Compound, Space group, Theory, Static k value
PdCe2O6, I41/amd, ML-DFT-r2SCAN, 28
Ga2La4O9 cuspidine, -, ML-DFT-HSE06, 17
SiO2N, Pm, ML-r²SCAN and r²SCAN+rVV10, 3.6
PbCdSr9I2O10, Cc, ML-r²SCANh, 17
ZnTeO4, Cmcm, ML-DFT-r2SCAN, 14
MgRaBaP2, Cmm2, ML-r²SCAN and r²SCAN+rVV10, 17
NbCoF6, C2/c, ML-r²SCAN+U and HSE06, 5.8
Zr15Hf4LuLiO39, C2/c, ML-DFT-r2SCAN, 28
TbH2Br, R-3m, ML-r²SCAN and r²SCAN+rVV10, 10
SnGa2ZnAs4, I-42m, ML-HSEsol, 14
ordered Cd0.25Zn0.75Se, I-42m, ML-r²SCANh, 9
ZnCa2P2, P21/c, ML-DFT-r2SCAN, 17
CuBiCaS3, P21/m, ML-DFT-r2SCAN, 35
KAl2O6H6Cl, P63/mcm, ML-r²SCAN and r²SCAN+rVV10, 6.3
SrGd2O4, Pnma, "ML-r²SCAN+U, with HSE06's ε∞", 22
NdKTe2, Pnnm, ML-DFT-r2SCAN, 13